Output of a DFT surrogate for known or invented materials (not calculations)

compound  space group  case  functional  remark  result
Na3Os5Pb2  P3m1  neutral Pb vacancy, Pb-rich  ML-r²SCAN  -  E_f 1.54 eV
monoclinic CrPSe3S  C2/m, no. 12  -  ML-r²SCAN+rVV10  without LO-TO splitting  maximum zone-center phonon frequency (no LO-TO splitting) 529 cm^-1
amorphous Al47Si37Y16 oxide  -  -  ML-HSE  a learned potential made the glass  estimated gap with tail states 5.62 eV
monoclinic Sr2BaO3  C2/m, no. 12  -  ML-r²SCAN  -  high-frequency relative permittivity 3.64
monoclinic Rb4Na2Sn6Te9  Cc, no. 9  -  ML-r²SCAN  -  effective mass of electrons 0.70 m_e
monolayer SnSe on Cu(110)  -  -  ML-r²SCAN+rVV10 with HSE06 band edges  this method failed a lab check  n-type barrier height 0.56 eV
CaMg2Sb2(0001) on top of K2Te(111)  -  -  ML-r²SCAN+rVV10  this method failed a lab check  work of separation W_sep 0.46 J m⁻²
triclinic C16H14N2O10  P-1, no. 2  -  ML-r²SCAN  -  hole effective mass 9.8 m_e
orthorhombic Cs2CdGeS4  Pmn21, no. 31  neutral Cs monovacancy, Cs-rich  ML-r²SCAN  -  E_f 4.01 eV
Ca3Si9B36C  R3m  -  ML-r²SCAN  -  static ε_r 10.6
monoclinic Ca3MgTa2S6  C2/m, no. 12  -  ML-r²SCAN  -  effective mass of electrons 0.58 m_e
trigonal ZrNb2Te6  P-31m, no. 162  -  ML-r²SCAN  -  estimated band gap 0.00 eV
orthorhombic strontium metatantalate  Pbcn, no. 60  interstitial Sr, in the growth that favours it most  ML-r²SCAN with HSE06 band edges  further charges may be stable  defect formation energy with E_F halfway between the VBM and CBM 0.76 eV
ML GeSe on a VN(100) electrode  -  -  ML-r²SCAN+rVV10 with HSE06 band edges  this method failed a lab check  n-type barrier height 0.42 eV
amorphous Si85Ge10Ba5 oxide  -  -  ML-r²SCAN+rVV10  a learned potential made the glass  mass density 2.57 g/cm³
PdCu/SiGe(110)  -  -  ML-r²SCAN  -  areal energy density of the interface -0.88 J m⁻²
Fe-doped Cu at 800 K  -  -  ML-r²SCAN  -  grain boundary segregation free energy -0.14 eV
monoclinic KTlZn2Ag2O4  P21/c, no. 14  -  ML-r²SCAN  -  bulk modulus B_0 47.1 GPa
Cu6IrO8  Immm  -  ML-r²SCAN  -  ΔH_f -0.69 eV atom⁻¹
Ti4WBi2  I4/mcm  -  ML-r²SCAN  -  Drude plasma frequency 1.63 eV
(110)-oriented cubic Sr6Mg23TaMnSi3 surface  Fm-3m, no. 225  -  ML-r²SCAN  -  specific surface energy 0.76 J m⁻²
Ra3SO6  P-1  -  ML-HSE  -  high-frequency relative permittivity 3.37
(110)-oriented tetragonal YZrRe3Os surface  P4mm, no. 99  -  ML-r²SCAN  -  work function 3.95 eV
hexagonal PaNi  P-6m2, no. 187  -  ML-r²SCAN+rVV10, quasi-harmonic to first order  -  r²SCAN orientation-averaged coefficient of linear thermal expansion at 300 K 8.5 10⁻⁶/K